{"formula": "LaHf3B4", "sg": "P2/m", "case": "(001) surface", "xc": "ML-DFT-r2SCAN", "work function [eV]": 2.9}
{"formula": "Pu4WIr5", "sg": "No. 123", "xc": "ML-DFT-r2SCAN", "plasma frequency [eV]": 2.7}
{"formula": "C3H", "sg": "No. 166", "xc": "ML-r2SCAN+rVV10", "energy of formation [eV per atom]": 0.0}
{"formula": "non-crystalline Co73B12Si15", "xc": "ML-DFT-r2SCAN", "remark": "a learned potential made the glass", "density [g/cm³]": 7.9}
{"formula": "NaPb2InCl6", "sg": "No. 146", "xc": "ML-r2SCAN+rVV10", "energy of formation [eV per atom]": -1.4}
{"formula": "MgPO2", "sg": "Fd-3m", "case": "at 300 K", "xc": "ML-r2SCAN+U", "isotopically pure lattice thermal conductivity [W/(m K)]": 9}
{"formula": "Nb5Sn4(1 0 1) surface", "sg": "No. 57", "xc": "an ML model of the study of adsorption in HSE06+D4 (starting from r2SCAN's structures)", "adsorption energy of OH by HSE06+D4 [eV]": -1.8}
{"formula": "CaLa2MoO6", "sg": "P21/c", "case": "(100) surface", "xc": "ML-DFT-r2SCAN", "surface energy [J/m²]": 1.1}
{"formula": "amorphous N64La18B18", "xc": "ML-DFT-r2SCAN", "remark": "a learned potential made the glass", "density [g/cm³]": 5.0}
{"formula": "Sb27S34P11Se28 glass", "xc": "ML-r2SCAN+rVV10", "remark": "a learned potential made the glass", "formation energy [eV/atom]": -0.2}
{"formula": "MnFeO4", "sg": "No. 13", "case": "Va_{O}^{×} center, O-rich", "xc": "ML-DFT-r2SCAN", "defect formation energy [eV]": 1.3}
{"formula": "Mg10Zn5SeO18", "sg": "No. 1", "xc": "ML-DFT-r2SCAN", "static permittivity": 10}
{"formula": "GaAsSb (Sb fraction 0.8125)–InAs heterointerface (substrate: In0.4375Al0.5625Sb(001))", "xc": "ML-HSE06 with spin–orbit coupling", "remark": "this method failed a lab check", "electron barrier from the first layer into the second [eV]": -0.5}
{"formula": "P22Sb19Ge12Se47 glass", "xc": "ML-r2SCAN+rVV10", "remark": "a learned potential made the glass", "formation energy [eV/atom]": -0.1}
{"formula": "Ge41As16Se43 glass", "xc": "ML-r2SCAN with HSE06's shift", "remark": "a learned potential made the glass; this method failed a lab check", "predicted Tauc gap [eV]": 0.9}
{"formula": "RuGa", "sg": "No. 221", "xc": "ML-DFT-r2SCAN", "predicted band gap [eV]": 0.0}
{"formula": "CdZnInOF5", "sg": "No. 7", "xc": "ML-r2SCAN+rVV10", "mean electron mass [electron masses]": 0.4}
{"formula": "Cd2Zn3S5", "sg": "C2", "xc": "ML-r2SCAN+rVV10", "bulk modulus [GPa]": 73}
{"formula": "V(110) on Mg2SiO4(100) (olivine structure)", "xc": "ML-r2SCAN+rVV10 with HSE06 band edges", "electron barrier [eV]": 2.3}
{"formula": "SrBiO3(10-1) covered by ferroelectric orthorhombic HfO2(100)", "xc": "ML-r2SCAN+rVV10 with HSE06 band edges", "valence offset (film less substrate) [eV]": -1.8}
{"formula": "La3Ti3Cu3SnSb6", "sg": "No. 127", "xc": "ML-r2SCAN+rVV10", "bulk modulus [GPa]": 84}
{"formula": "β-AlGaO3–β-Al0.5In0.25Ga1.25O3 heterointerface (substrate: β-Al0.5Ga1.5O3(010))", "xc": "an ML model of a dielectric-dependent hybrid with spin–orbit coupling", "remark": "this method failed a lab check", "electron barrier from the first layer into the second [eV]": -0.9}
{"formula": "Ba2In2As3", "sg": "No. 12", "xc": "ML-DFT-HSE06", "predicted band gap [eV]": 0.4}
{"formula": "PtAl2 contact on GaAs(100)", "xc": "ML-DFT-r2SCAN", "interface energy [J/m²]": 1.0}